A fitted model's guesses for known or invented materials

With ML-DFT-r2SCAN, we obtain for C₃₈H₁₈O₁₂S₂ in P1̄, no. 2 a conduction-band effective mass of 5 mₑ.
Calculations on Sr₄Ca₁₁CrO₁₆ in C2/m, no. 12 (calculated at 300 K) with ML-DFT-r2SCAN yield an isotopically pure κ_ph of 6 W/mK.
With ML-DFT-r2SCAN, we obtain for Ca₆Rh₂Mg in Immm, no. 71 a predicted band gap E_g of 0.0 eV.
With an ML model of a dielectric-dependent hybrid + SOC, we obtain for a β-(Al₀.₃₇₅Ga₀.₆₂₅)₂O₃/β-Al₀.₂₅In₀.₅Ga₁.₂₅O₃ heterostructure on β-Al₀.₂₅Ga₁.₇₅O₃(2̄01) (remark: this method failed a lab check) a valence-band edge of β-Al₀.₇₅Ga₁.₂₅O₃ above that of β-Al₀.₂₅In₀.₅Ga₁.₂₅O₃ of -0.5 eV.
Calculations on a Ni₃P(101) [I4̄]/BaO₂(001) [I4/mmm] stack with ML-r²SCAN+rVV10 with HSE06 band edges (remark: this method failed a lab check) yield a Schottky barrier Φ_n of 2.5 eV.
With ML-HSE06 + SOC, we obtain for In0.5625Ga0.4375As/Hg0.125Mg0.875S on In0.625Ga0.375P(001) (remark: this method failed a lab check) a valence-band edge of In₀.₅₆₂₅Ga₀.₄₃₇₅As above that of Hg₀.₁₂₅Mg₀.₈₇₅S of 2.1 eV.
With ML-r²SCAN+rVV10, we obtain for BaZrPd₂Sb₂ in P3̄m1, no. 164 a ΔE_f of -1.0 eV/atom.
With ML-r²SCAN+rVV10, we obtain for La(001) on IrSi(010) (MnP structure) (remark: this method failed a lab check) a work of separation (WoS) of 3.6 J/m2.
With ML-DFT-r2SCAN, we obtain for the (31-1) surface of C2H4B2O2 in C2/c an E_vac − E_VBM of 6.3 eV.
With an ML model of the study of a defect (r²SCAN, against HSE06's band edges, with one trapped carrier's self-interaction removed), we obtain for the Br_S defect in ZnS in F4̄3m, no. 216 (remark: further charges may be stable) an E_f(defect) at E_F = (E_V + E_C)/2 for the most favorable chemical potentials of 0.2 eV.
With ML-r²SCAN+rVV10, we obtain for the (010) face of AgHf₂Se₄ in C2/c, no. 15 a surface energy σ of 0.6 J/m2.
Calculations on Ba2NiWO6 in P21/c with ML-DFT-HSE06 yield an electronic part of the relative permittivity (ε_el) of 4.4.
Calculations on Rb2PbP4O12 in I-4 with ML-DFT-r2SCAN (remark: without LO-TO splitting) yield a highest Γ-point phonon frequency of 1245 1/cm.
Calculations on non-crystalline Hf-O-N (N/(N+O) = 0.17) with ML-r²SCAN+rVV10 (remark: a learned potential made the glass) yield a volumetric mass density of 9.8 g/cm3.
Calculations on non-crystalline Si-Sr-B-O-N (cation ratio Si:Sr:B = 61:33:6, N/(N+O) = 0.12) with ML-r²SCAN with HSE06's shift (remark: a learned potential made the glass; this method failed a lab check) yield a predicted Tauc gap of 5.7 eV.
Calculations on ScCoCuSn in Pmmm, no. 47 with ML-DFT-r2SCAN yield an unscreened plasma frequency of 3.3 eV.
With ML-DFT-r2SCAN, we obtain for ScCu5Si2Ag5 in P4/mmm (remark: without LO-TO splitting) a highest Γ-point phonon frequency of 347 1/cm.
With ML-DFT-r2SCAN, we obtain for YGa₆BN₈ in C2/m, no. 12 a total (electronic + ionic) dielectric constant of 14.
With ML-r²SCAN+rVV10, we obtain for BeSi₂Te in I4mm, no. 107 a predicted band gap E_g of 0.2 eV.
Calculations on an AlGaSb (Al content 50%)/InAsSb (Sb content 12.5%) heterostructure on In₀.₄₃₇₅Ga₀.₅₆₂₅Sb(001) with ML-HSE06 + SOC (remark: this method failed a lab check) yield a conduction-band edge of InAs₀.₈₇₅Sb₀.₁₂₅ above that of Al₀.₅Ga₀.₅Sb of -1.2 eV.
With ML-DFT-r2SCAN, we obtain for Sr₂RhPd₃Ga₄ in P4̄m2, no. 115 a predicted band gap E_g of 0.0 eV.
Calculations on the NaBr(100) [Fm3̄m]/LiC(011) [Immm] interface with ML-r²SCAN+rVV10 (remark: this method failed a lab check) yield a work of interfacial separation of 0.3 J/m2.
With ML-DFT-r2SCAN, we obtain for RbTlAg₂Cl₄ in I222, no. 23 a bulk modulus B of 20 GPa.
With ML-r²SCAN with HSE06 band edges, we obtain for Nd on Sn's site in TiSn3O8 in Immm (in the growth that favours it most) (remark: further charges may be stable) an E_form (E_F at midgap) of 2.1 eV.